Formula; Symmetry; Theory; Static dielectric constant
cubic Ni11O18; F-43m, no. 216; ML-r²SCAN and HSE06; 11.0
monoclinic CsGa3Bi2S8; C2, no. 5; ML-r²SCAN and r²SCAN+rVV10; 17.2
trigonal BaIrTeO6; P-31c, no. 163; ML-r²SCAN and HSE06; 10.0
triclinic ordered Ca2Zr0.75Ti0.25O4; P-1, no. 2; ML-DFT (r2SCAN); 27.3
tetragonal calcium hydride fluoride; P4/nmm, no. 129; ML-DFT (r2SCAN); 9.1
orthorhombic Cs2PrCl5; Pnma, no. 62; ML-r²SCAN and r²SCAN+rVV10; 6.6
rhombohedral CoFe4O8; R-3m, no. 166; ML-r²SCAN+U, with HSE06's ε∞; 15.9
Rb2Hf3OF12; R-3m; ML-DFT (r2SCAN); 9.6